Predictions of a model fitted to DFT for possibly hypothetical materials (not simulated directly).

According to ML-DFT-r2SCAN, Sb5 Sc4 Ti1 in I4/mmm, #139 has a max. plasma freq. of 2.8 eV.
At the ML-DFT-r2SCAN level, Cu1 La4 Rh2 in Cm, #8 shows a Debye characteristic temperature of 142 K.
At the ML-DFT-r2SCAN level, Nb1 Si2 Ti2 in P4/mbm, #127 shows a stiffness matrix element C11 of 324 GPa.
According to ML-r²SCAN+rVV10 and r²SCAN, Rb2Si2Te2S3 in P-42m has a frequency of the highest polar LO mode of 573 cm⁻¹.
At the ML-r²SCAN+rVV10 level, Ho1 Sb1 Sc1 in P4/nmm, #129 shows an ε″ (interband, 0.5 eV) of 24.
According to ML-DFT-r2SCAN, Zr3Rh2Zn4 in P4/mbm has an optical absorption per unit volume of a small spherical particle in water between 400 and 700 nm of 14 μm²/μm³.
According to ML-r²SCAN with HSE06's shift, a-(ZrO₂)₀.₄₆₆(SrO)₀.₂₅₉(HfO₂)₀.₂₃₈(Al₂O₃)₀.₀₃₆ (remark: a learned potential made the glass; this method failed a lab check) has a refractive index at 633 nm of 2.00.
At the ML-r²SCAN+rVV10 level, NaYMgCl6 in P-31c shows an estimated minimum direct band gap of 5.6 eV.
At the ML-r²SCAN with spin–orbit coupling level, H₂₁C₄S₁₄O₅ in P1̄, #2 shows a coefficient α of the linear-in-k spin splitting in the conduction band of 0.000 eV Å.
According to ML-DFT-r2SCAN, ZrTi3 in Cmcm has an optical absorption per unit volume of a small spherical particle in water between 400 and 700 nm of 12 μm²/μm³.
According to ML-r²SCAN+rVV10, As1 Fr1 S2 in P2₁/c, #14 has a vibrational free energy at 100 K of 19 meV/atom.
According to ML-DFT-HSE06, KSn3SbTe5 in R3m has an estimated minimum direct band gap with spin-orbit coupling of 0.6 eV.
According to ML-DFT-r2SCAN, In2 O18 Ru2 Se1 Te4 in P1̄, #2 has a birefringence Δn of 0.31.
According to ML-DFT-r2SCAN, Ge2 In2 La1 Y6 Zn4 in I4̄m2, #119 has a vl of 4.5 km/s.
At the ML-r²SCAN+rVV10 level, As4 Si1 Te8 in F4̄3m, #216 (absolute temperature 300 K) shows a mode-heat-capacity-weighted average anharmonic linewidth as a percentage of frequency of 4.6.
At the ML-DFT-r2SCAN level, Ba2 C1 Ge2 Ru2 in C2/m, #12 shows a smallest principal Drude plasma energy ħω_p of 1.9 eV.